Estimates, from a fitted model

For each compound: ML-estimated highest optical mode frequency [cm⁻¹]; ML-estimated Young's modulus E [GPa]; ML-estimated volume per atom [Å³/atom]
barium nitride: 439, 35.7, 28
GaAs0.34P0.66: 371, 129, 21
O$_{3}$Pb$_{2}$Pt: 534, 67, 16.5
Cl$_{3}$O$_{6}$WY$_{3}$: 775, 134, 14.5
Ag$_{4}$C$_{60}$: 1659, 202, 9.3
Sr6Dy2Ni3W3O21: 840, 177, 12.5
MnPS$_{1.62}$Se$_{1.38}$: 572, 44.5, 22
KCo$_{0.92}$Pb$_{0.08}$O$_{5}$: 987, 31.9, 15.5
Rb$_{0.85}$K$_{0.15}$F (Fm-3m): 205, 34.7, 22
GeSe$_{5}$Tb$_{2}$: 264, 74, 24
Cu$_{0.97}$Co$_{0.03}$N$_{4}$O$_{10}$ (P2$_{1}$/m): 1911, 23.1, 13.0
N$_{4}$SnSr$_{4}$: 599, 91, 19.7
Hf$_{6}$Ir$_{7}$S$_{16}$: 404, 113, 18.7
Ca$_{4}$O$_{9}$Ta$_{2}$ (P-3c1): 794, 171, 13.1
Co$_{4}$O$_{26}$P$_{7}$Tm$_{3}$: 1201, 133, 11.5
Te$_{0.9}$Se$_{0.1}$: 165, 41.1, 33
YSnTe3: 198, 38.3, 33
Al$_{3}$Bi$_{4}$O$_{12}$Y: 801, 139, 13.1
Cs$_{0.1012}$Rb$_{0.0088}$H$_{0.15}$MnO$_{2.05}$: 1067, 119, 11.7
CaPd$_{3}$Ru$_{4}$S$_{12}$: 417, 133, 16.5
GeSSr: 308, 76, 25
BaGa$_{2}$SiTe$_{6}$: 395, 37.4, 33
Fe$_{3}$Ga$_{4}$LaO$_{12}$: 739, 198, 10.7
Al3Ge: 300, 86, 17.7
O$_{6}$PbTa$_{2}$: 906, 186, 13.4
MoO$_{6}$VY: 869, 146, 12.3
C$_{2}$Cs$_{3}$I$_{9}$: 639, 11.1, 43
Rh2(SeO4)3: 913, 93, 13.1
CoOTi$_{3}$: 495, 217, 12.9
Al$_{0.5}$Fe$_{1.5}$WO$_{6}$: 884, 228, 10.5
Na2CrBi: 264, 35.3, 26
Cs2NaCo(CN)6: 2171, 28.3, 19.7